Rough figures, taken from calculations and perturbed at random.

With approximate dielectric-dependent hybrid+SOC, the Ec(CaZrO3) - Ec(BaTiO3) for BaTiO3/CaZrO3 on SrTiO3(001) (remark: this method failed a lab check: barrier for electrons) is 2.33 eV.
For In0.1875Ga0.8125As/Al0.25Ga0.75As on In0.1875Ga0.8125As(001), the Ec(Al0.25Ga0.75As) - Ec(In0.1875Ga0.8125As) at the approximate HSE06+SOC level of theory is 0.3 eV.
Density functional theory with approximate dielectric-dependent hybrid+SOC puts the Ec(β-Al0.25In0.5Ga1.25O3) - Ec(β-In0.5Ga1.5O3) for β-In0.5Ga1.5O3/β-Al0.25In0.5Ga1.25O3 on β-Al0.25In0.5Ga1.25O3(010) at 0.1 eV.
Modelling the junction between Si and Si0.65625Ge0.28125Sn0.0625, pseudomorphic on Si0.75Ge0.25(110) with approximate HSE06+SOC, one finds that the Ec(Si0.65625Ge0.28125Sn0.0625) - Ec(Si) is 0.17 eV.
Method: approximate HSE06+SOC; property: Ec(MgS0.4375Se0.1875Te0.375) - Ec(In0.3125Ga0.6875As0.5Sb0.5); structure: the junction between In0.3125Ga0.6875As0.5Sb0.5 and MgS0.4375Se0.1875Te0.375, pseudomorphic on InP(110) (remark: this method failed a lab check: barrier for electrons); value: 0.50 eV.
Approximate HSE06+SOC | the junction between In0.0625Al0.9375As and Al0.3125Ga0.6875As, pseudomorphic on GaAs(110) | Ec(Al0.3125Ga0.6875As) - Ec(In0.0625Al0.9375As) | about 0.04 eV
With approximate HSE06+SOC, the Ec(Al0.75Ga0.25As) - Ec(GaAs0.625Sb0.375) for the junction between GaAs0.625Sb0.375 and Al0.75Ga0.25As, pseudomorphic on GaAs(001) is 0.07 eV.
Method: approximate HSE06+SOC; property: Ec(Si0.4375Ge0.5625) - Ec(Si0.15625Ge0.84375); structure: the junction between Si0.15625Ge0.84375 and Si0.4375Ge0.5625, pseudomorphic on Ge(001); value: -0.4 eV.
For In0.1875Ga0.8125P0.25Sb0.75/InAs0.875P0.125 on GaSb(001), the approximate HSE06+SOC Ec(InAs0.875P0.125) - Ec(In0.1875Ga0.8125P0.25Sb0.75) is -0.51 eV.
